Surrogate-model predictions

β-gallium oxide, vacancy-assisted diffusion of substitutional nickel on gallium sites, charge state -2 by ML-estimated DFT-r2SCAN → migration barrier 2.53 eV
θ-alumina, nitrogen diffusing interstitially, charge state +1 by ML-estimated DFT-HSE06 → migration barrier 1.77 eV
La2O3 [P-3m1], vanadium migration by the interstitial mechanism, hexagonal, charge 0 by estimated DFT-r2SCAN → migration barrier 1.39 eV
bixbyite scandium oxide, beryllium diffusing interstitially, charge state +2 by estimated DFT-HSE06 → migration barrier 1.85 eV
wurtzite beryllium oxide, phosphorus diffusing interstitially, charge state -1 by surrogate DFT-r2SCAN → migration barrier 1.51 eV
α-quartz germanium dioxide, vanadium diffusing interstitially, charge state 0 by surrogate DFT-HSE06 → migration barrier 0.67 eV
Ge [Fd-3m], Ta migration by the interstitial mechanism, diamond-cubic, charge 0 by ML-estimated DFT-r2SCAN → migration barrier 1.78 eV
4H-silicon carbide, nitrogen diffusing interstitially, charge state +3 by ML-DFT-r2SCAN → migration barrier 1.8 eV
rock-salt magnesium oxide, titanium diffusing interstitially, charge state +3 by surrogate DFT-HSE06 → migration barrier 1.67 eV
zinc-blende boron arsenide, vacancy-assisted diffusion of substitutional niobium on boron sites, charge state -1 by ML-estimated DFT-r2SCAN → migration barrier 3.75 eV
GaSb [F-43m], Hf migration by the vacancy mechanism, zinc-blende, on Ga's site, paired with a vacancy of Ga, charge -2 by surrogate DFT-HSE06 → migration barrier 2.08 eV
tetragonal zirconia, vacancy-assisted diffusion of substitutional tellurium on oxygen sites, charge state +2 by surrogate DFT-r2SCAN → migration barrier 2.23 eV
wurtzite gallium nitride, vacancy-assisted diffusion of substitutional nickel on gallium sites, charge state -2 by ML-estimated DFT-r2SCAN → migration barrier 2.34 eV
rhombohedral yttrium oxyfluoride, sulfur diffusing interstitially, charge state -2 by ML-predicted DFT-HSE06 → migration barrier 1.63 eV
CdTe [F-43m], Cu migration by the interstitial mechanism, zinc-blende, charge 0 by surrogate DFT-r2SCAN → migration barrier 0.38 eV
fluorite-type calcium fluoride, iodine diffusing interstitially, charge state +1 by estimated DFT-r2SCAN → migration barrier 1.14 eV